compound & symmetry & case & theory & remark & result \\
\hline
manganese telluride & P6_3mc & neutral Te vacancy (VTe), Te-rich chemical potentials & ML-r²SCAN & - & E_form 3.78 eV \\
amorphous In42Sn33Sb25 oxide & - & - & ML-r²SCAN+rVV10 & a learned potential made the glass & modulus of elasticity 112 GPa \\